Approximate values: calculated results with some random noise added.

Approximate DFT-r2SCAN puts the complex binding energy (Ga_Mg⁺¹ + Ti_Mg⁺² → (Ga_Mg-Ti_Mg)⁺³, energy cost of separating the pair) for a pair made of a Ga atom occupying a Mg lattice site and a Ti atom occupying a Mg lattice site (Ga_Mg–Ti_Mg) in MgO at about -0.81 eV.
Density functional theory with approximate PBE0 puts the complex binding energy (Al_Si⁻¹ + Naᵢ⁺¹ → (Al_Si-Naᵢ)⁰, energy cost of separating the pair) for a pair made of an Al atom occupying a Si lattice site and an interstitial Na atom (Al_Si–Naᵢ) in alpha-quartz O₂Si (No. 154) at 1.4 eV.
Note on a pair made of a Cl atom occupying a C lattice site and a Ti atom occupying a Si lattice site (Cl_C–Ti_Si) in 4H-CSi: complex binding energy (Cl_C⁺² + Ti_Si⁰ → (Cl_C-Ti_Si)⁺², energy cost of separating the pair) with approximate DFT-HSE06 is about 1.33 eV.
The approximate DFT-HSE06 number for the complex binding energy (Fermi energy at mid-gap, energy cost of separating the pair) of a pair made of a Mg atom occupying a Ti lattice site and a Mg atom occupying a Ti lattice site (Mg_Ti–Mg_Ti) in tetragonal O₃SrTi (No. 140) (remark: sensitive to the host's soft mode; the perfect host can distort, which the reference lacks) is -0.2 eV.
